Estimates for ideal, clean interfaces

Q: What does surrogate r²SCAN+rVV10 give for Pm-3n Nb3Pt(110) on Pm-3m HoHg(110)?
A: The ideal work of separation is 3.33 J m⁻².

Task: estimate the surrogate r²SCAN+rVV10 result for a film of YMg(110) on B13C2(01-15).
Answer: ideal work of separation 3.69 J m⁻²

Q: What does surrogate r²SCAN+rVV10 give for a film of YbHg(110) on Ca2Nb2O7(110) (remark: this method failed a lab check: work of separation)?
A: The ideal work of separation is 1.41 J m⁻².

Task: estimate the surrogate r²SCAN+rVV10 result for a film of Fe3Si(100) on Ta2B(001).
Answer: ideal work of separation 5.37 J m⁻²

Task: estimate the surrogate r²SCAN+rVV10 result for a film of HfSiO4(110) on K2PtS2(011).
Answer: ideal work of separation 0.41 J m⁻²

Q: What does surrogate r²SCAN+rVV10 give for P21/m Ta2Se3(10-1) on F-43m ZnTe(110) (remark: this method failed a lab check: work of separation)?
A: The ideal work of separation is 0.24 J m⁻².

Task: estimate the surrogate r²SCAN+rVV10 result for a film of Ti2AlC(0001) on FeSn(10-10).
Answer: ideal work of separation 3.34 J m⁻²

Q: What does surrogate r²SCAN+rVV10 give for a film of PtSe2(0001) on TmOI(001) (remark: this method failed a lab check: work of separation)?
A: The ideal work of separation is 0.25 J m⁻².

Q: What does surrogate r²SCAN+rVV10 give for Fd-3m Bi2Ir2O7(100) on Fm-3m Co(100)?
A: The ideal work of separation is 1.92 J m⁻².

Task: estimate the surrogate r²SCAN+rVV10 result for a film of ZrSiO4(100) on MnO(100).
Answer: ideal work of separation 1.07 J m⁻²

Task: estimate the surrogate r²SCAN+rVV10 result for a film of ZrGe2(010) on Ti8C5(01-12).
Answer: ideal work of separation 2.88 J m⁻²

Task: estimate the surrogate r²SCAN+rVV10 result for a film of RbLaSe2(0001) on SnO2(101).
Answer: ideal work of separation 0.4 J m⁻²

Task: estimate the surrogate r²SCAN+rVV10 result for a film of PrCd(111) on RuAs2(010) (remark: this method failed a lab check: work of separation).
Answer: ideal work of separation 2.75 J m⁻²

Task: estimate the surrogate r²SCAN+rVV10 result for a film of Hf3Te2(001) on Ni3C(01-12).
Answer: ideal work of separation 1.53 J m⁻²

Q: What does surrogate r²SCAN+rVV10 give for a film of Ti(0001) on TiTc(100)?
A: The ideal work of separation is 5.77 J m⁻².

Task: estimate the surrogate r²SCAN+rVV10 result for a film of ZrSiS(001) on Y2C(10-14).
Answer: ideal work of separation 1.74 J m⁻²